Approximate values: calculated results with some random noise added.

Approximate r2SCAN puts the lowest energy found relative to the nearest-neighbour configuration for defects 5.15 Å apart in charge state 0 for the (F(O) + Sr(La)) complex in hexagonal La₂O₃ (P3̄m1) at -0.1 eV.
This section concerns the (Al(Si) + O(N)) complex in β-Si₃N₄, whose lowest energy found relative to the nearest-neighbour configuration for defects 3.91 Å apart in charge state 0 in approximate r2SCAN is about 0.76 eV.
If approximate r2SCAN is used for the (Ga(Al) + V(O)) complex in α-Al₂O₃ (R3̄c), the resulting lowest energy found relative to the nearest-neighbour configuration for defects 3.86 Å apart in charge state +2 is 0.11 eV.
The entry for the (F(O) + F(O)) complex in tetragonal HfSiO₄ (I4₁/amd) records the approximate r2SCAN lowest energy found relative to the nearest-neighbour configuration for defects 4.14 Å apart in charge state +2 as 0.1 eV.
Going by approximate r2SCAN, the lowest energy found relative to the nearest-neighbour configuration for defects 3.88 Å apart in charge state -3 for N on O's site next to Sr on Zr's site in monoclinic ZrO2 (P21/c) should be -0.51 eV.
Approximate r2SCAN lowest energy found relative to the nearest-neighbour configuration for defects 3.85 Å apart in charge state 0 for the (Mg(Al) + Ti(Al)) complex in alpha-Al₂O₃: 0.31 eV.
For Cl on Se's site next to a vacancy of Zn in zinc-blende ZnSe (F-43m), the approximate r2SCAN lowest energy found relative to the nearest-neighbour configuration for defects 4.7 Å apart in charge state -1 is about 0.8 eV.
The approximate r2SCAN lowest energy found relative to the nearest-neighbour configuration for defects 4.87 Å apart in charge state 0 for the (Mg(Hf) + V(O)) complex in monoclinic HfO₂ is 1.20 eV.
Based on approximate r2SCAN, the lowest energy found relative to the nearest-neighbour configuration for defects 4.56 Å apart in charge state -2 for Ca on La's site next to N on O's site in rhombohedral LaAlO3 (R-3c) is estimated at about 0.0 eV.
Approximate r2SCAN predicts the lowest energy found relative to the nearest-neighbour configuration for defects 4.31 Å apart in charge state +1 for the (Ga(Zr) + V(O)) complex in monoclinic ZrO₂ to be about 0.85 eV.
Approximate r2SCAN lowest energy found relative to the nearest-neighbour configuration for defects 3.61 Å apart in charge state 0 for N on O's site next to Nb on Sn's site in rutile SnO2 (P42/mnm): about 0.4 eV.
Approximate r2SCAN predicts the lowest energy found relative to the nearest-neighbour configuration for defects 3.88 Å apart in charge state -1 for the (Hf(Zr) + N(O)) complex in monoclinic ZrO₂ (P2₁/c) to be -0.08 eV.
The lowest energy found relative to the nearest-neighbour configuration for defects 5.09 Å apart in charge state 0 that approximate r2SCAN assigns to Te on Sb's site next to Zn on Ga's site in zinc-blende GaSb (F-43m) is 0.36 eV.
The approximate r2SCAN value of the lowest energy found relative to the nearest-neighbour configuration for defects 4.4 Å apart in charge state +2 for the (Cl(O) + Ti(Ga)) complex in monoclinic Ga₂O₃ is -0.25 eV.
Modelling the (N(O) + Zr(La)) complex in hexagonal La₂O₃ with approximate r2SCAN, one finds that the lowest energy found relative to the nearest-neighbour configuration for defects 5.39 Å apart in charge state 0 is about 0.62 eV.
